# Machine-learning estimates (not first-principles results)

[an ML model of a dielectric-dependent hybrid + spin-orbit coupling] CaTiO3/CaSnO3 on Sr0.5Pb0.5Hf0.75Ti0.25O3(001) (remark: this method failed a lab check): CBO (CaSnO3 relative to CaTiO3) = 0.11 eV
[ML-r2SCAN+rVV10 with HSE06 band edges] neodymium (0001)/GST (0001) stack (remark: this method failed a lab check; 4f levels left out): electron Schottky barrier = 0.03 eV
[ML-HSE06] AgP3Se6 (#5): high-frequency dielectric constant ε_∞ = 9.2
[ML-HSE06+D3] Hg2AsI (#62): ΔH_f = -0.14 eV atom⁻¹